{"compound": "SiZrSe6", "space_group": "#6", "method": "ML-r2SCAN+rVV10", "cv at 298 K [kJ/(kg K)]": 0.314}
{"compound": "CaBaHf2", "space_group": "#38", "method": "ML-DFT-r2SCAN", "free-carrier plasma energy without interband screening [eV]": 1.98}
{"compound": "Ca2TiSnSi2O10", "space_group": "P-1", "system": "Al on Ti's site", "method": "ML-DFT-HSE06", "remark": "further charges may be stable", "E_CBM - E(0/−) [eV]": 3.58}
{"compound": "Cs2TlYCl6", "space_group": "#14", "method": "ML-DFT-HSE06", "estimated smallest direct gap [eV]": 5.30}
{"compound": "V4Ga5In", "space_group": "P4/m", "method": "ML-DFT-r2SCAN", "logarithmic derivative of the magnetic moment with respect to volume": 3.78}
{"compound": "SrIr2GaSn", "space_group": "P4/nmm", "method": "ML-DFT-r2SCAN", "ratio of bulk to shear moduli (K/G)": 3.11}
{"compound": "AgGaCr2O8", "space_group": "#15", "method": "ML-r2SCAN + spin-orbit coupling", "spin-splitting parameter α of the conduction band [eV Å]": 0.0000}
{"compound": "Fr2NaGaF6(10-17) slab", "space_group": "#166", "method": "ML-DFT-r2SCAN", "energy of occupied surface states above the valence band maximum [eV]": 0.352}
{"compound": "Tb2In2Si2C", "space_group": "#12", "method": "ML-DFT-r2SCAN", "inverse volume compressibility [GPa]": 78}
{"compound": "Pd5Mg4Zn", "space_group": "#123", "method": "ML-DFT-r2SCAN", "elastic stiffness C33 [GPa]": 138}
{"compound": "Ba2SbO4", "space_group": "#139", "method": "ML-DFT-r2SCAN", "Im ε_inter at ħω = 5 eV": 1.70}
{"compound": "La3Ag4Ga2", "space_group": "#12", "method": "ML-DFT-r2SCAN", "free-carrier plasma energy without interband screening [eV]": 3.27}